Neural-network predictions for materials that may not exist

With ML-DFT (r2SCAN), we obtain for monoclinic La-Rb-Au compound La4Rb3Au [Pm, no. 6] a resistivity times mean free path of 73 ×10⁻¹⁶ Ω m².

Calculations on tetragonal Zn5In4Bi4PI2 [P4/mmm, no. 123] with ML-DFT (r2SCAN) yield a resistivity times mean free path of 37.3 ×10⁻¹⁶ Ω m².

With ML-r²SCAN+rVV10, we obtain for tetragonal Sr-Bi-In compound Sr8BiIn5 [I-4, no. 82] a resistivity times mean free path of 48.8 ×10⁻¹⁶ Ω m².

Calculations on Mo2YFe3 [R-3m] with ML-DFT (r2SCAN) yield a resistivity times mean free path of 17.7 ×10⁻¹⁶ Ω m².

Calculations on trigonal dysprosium copper phosphide DyCu2P2 [P-3m1, no. 164] with ML-DFT (r2SCAN) yield a resistivity times mean free path of 13.7 ×10⁻¹⁶ Ω m².

With ML-DFT (r2SCAN), we obtain for orthorhombic Ca-Au-Pt-Ga compound Ca2Au8Pt3Ga [C222, no. 21] a resistivity times mean free path of 20.2 ×10⁻¹⁶ Ω m².

Calculations on monoclinic zirconium tin germanide Zr7SnGe7 [C2/m, no. 12] with ML-DFT (r2SCAN) yield a resistivity times mean free path of 35.1 ×10⁻¹⁶ Ω m².

With ML-DFT (r2SCAN), we obtain for orthorhombic Sc-Al-Sn-Pd compound ScAl9Sn6Pd7 [Pmma, no. 51] a resistivity times mean free path of 19.4 ×10⁻¹⁶ Ω m².

With ML-DFT (r2SCAN), we obtain for Na3LiZn2F9 [P-3m1] a resistivity times mean free path of 84 ×10⁻¹⁶ Ω m².

With ML-r²SCAN+rVV10, we obtain for orthorhombic copper gallium sulfide Cu3GaS4 [Pmn21, no. 31] a resistivity times mean free path of 18.9 ×10⁻¹⁶ Ω m².

Calculations on tetragonal La-Au-Ga-V compound LaAuGa2V [I-4m2, no. 119] with ML-DFT (r2SCAN) yield a resistivity times mean free path of 29.1 ×10⁻¹⁶ Ω m².

With ML-DFT (r2SCAN), we obtain for orthorhombic strontium lanthanum silicide SrLaSi2 [Amm2, no. 38] a resistivity times mean free path of 30.0 ×10⁻¹⁶ Ω m².

With ML-r²SCAN+rVV10, we obtain for Th5As3 [P63/mcm] a resistivity times mean free path of 19.6 ×10⁻¹⁶ Ω m².

With ML-DFT (r2SCAN), we obtain for orthorhombic Ba-Ca-Zn compound BaCaZn2 [Pmc21, no. 26] a resistivity times mean free path of 25.7 ×10⁻¹⁶ Ω m².

With ML-DFT (r2SCAN), we obtain for CoAgSe4 [P21/c] a resistivity times mean free path of 63.2 ×10⁻¹⁶ Ω m².

With ML-DFT (r2SCAN), we obtain for tetragonal strontium nickel rhodium nitride Sr2NiRhN [P4/mmm, no. 123] a resistivity times mean free path of 21.9 ×10⁻¹⁶ Ω m².

Calculations on tetragonal Ba-Rh-Pd compound Ba4RhPd [P4/mcc, no. 124] with ML-DFT (r2SCAN) yield a resistivity times mean free path of 38.4 ×10⁻¹⁶ Ω m².

Calculations on monoclinic Zr-Ir-Ga compound Zr2Ir3Ga2 [C2/m, no. 12] with ML-DFT (r2SCAN) yield a resistivity times mean free path of 18.3 ×10⁻¹⁶ Ω m².

Calculations on orthorhombic In5Cu7Se8S4 [Cmm2, no. 35] with ML-DFT (r2SCAN) yield a resistivity times mean free path of 86 ×10⁻¹⁶ Ω m².

Calculations on monoclinic aluminum rhodium gallium germanide Al2Rh2Ga3Ge [Cm, no. 8] with ML-DFT (r2SCAN) yield a resistivity times mean free path of 14.7 ×10⁻¹⁶ Ω m².

Calculations on hexagonal silver aluminum phosphide Ag3AlP2 [P63/mmc, no. 194] with ML-r²SCAN+rVV10 yield a resistivity times mean free path of 37.3 ×10⁻¹⁶ Ω m².

With ML-DFT (r2SCAN), we obtain for LaAg6Al2 [P4/mmm] a resistivity times mean free path of 14.6 ×10⁻¹⁶ Ω m².

Calculations on orthorhombic Pt-Pd-Au compound PtPd6Au5 [Cmmm, no. 65] with ML-DFT (r2SCAN) yield a resistivity times mean free path of 10.7 ×10⁻¹⁶ Ω m².

With ML-DFT (r2SCAN), we obtain for Ag9In2Ga [P4/mmm] a resistivity times mean free path of 10.0 ×10⁻¹⁶ Ω m².

Calculations on Mg3Al2Ag2BiPd [P-62m] with ML-DFT (r2SCAN) yield a resistivity times mean free path of 16.7 ×10⁻¹⁶ Ω m².

Calculations on orthorhombic lanthanum gold antimonide La2Au3Sb [Pmm2, no. 25] with ML-DFT (r2SCAN) yield a resistivity times mean free path of 26.3 ×10⁻¹⁶ Ω m².

Calculations on orthorhombic SrYGe2C6 [Pmn21, no. 31] with ML-r²SCAN+U yield a resistivity times mean free path of 31.5 ×10⁻¹⁶ Ω m².

Calculations on Zr8C5O4 [C2/m] with ML-DFT (r2SCAN) yield a resistivity times mean free path of 17.2 ×10⁻¹⁶ Ω m².

Calculations on Ba2CaPtO6 [P21/c] with ML-DFT (r2SCAN) yield a resistivity times mean free path of 53.0 ×10⁻¹⁶ Ω m².

Calculations on tetragonal yttrium nickel platinum phosphide YNi4PtP [P4/mmm, no. 123] with ML-DFT (r2SCAN) yield a resistivity times mean free path of 23.4 ×10⁻¹⁶ Ω m².

With ML-DFT (r2SCAN), we obtain for rhombohedral sodium zinc yttrium fluoride Na2Zn3YF12 [R-3m, no. 166] a resistivity times mean free path of 74 ×10⁻¹⁶ Ω m².

Calculations on tetragonal Nb-V-Fe compound NbVFe6 [P4/mmm, no. 123] with ML-DFT (r2SCAN) yield a resistivity times mean free path of 11.9 ×10⁻¹⁶ Ω m².